Estimates, from a fitted model

# ML-estimated indentation hardness [GPa]; ML-estimated elastic modulus E [GPa]
OS₀.₀₄Se₀.₉₆ is 1.74 26.5
Pd3S0.6O0.4 is 2.80 111
Zn₁₃As₂ is 2.38 77
LiTmGe (P-62m) is 4.56 121
Co₃GdSm₃Si₄ is 5.9 141
SeC₁₂ is 23.0 126
Fe₂SrC₄ is 10.0 147
Tb₂Si₅Re₃ is 10.8 229
Mn2W (P63/mmc) is 11.4 292
Mn₇GeO₁₂ is 10.1 158
Fe₂NbHoO₇ is 8.5 192
Ga₃In₂Zn₉N₁₁ is 8.4 186
Ru3Pt7 is 1.34 326
Sn₂Ni₂Ti is 5.6 140
Zr₀.₉Rh₀.₁ (Fm3̄m, cubic) is 3.20 75
Mg2Al (I4/mcm) is 2.22 60
Si₀.₉₅Ge₀.₀₅O₂ (P3₁21, trigonal) is 11.0 90
Zr₃Sm₄O₁₂ is 10.7 218
Pd₂.₆Au₀.₄Pb is 2.31 121
Pr5Si2.92Ge0.08 is 3.93 84
PdIrFeSe is 3.21 112
OsNb2C3 is 19.5 471
NiB₆ is 23.3 324
MnZr₃MgSi₄ is 10.7 216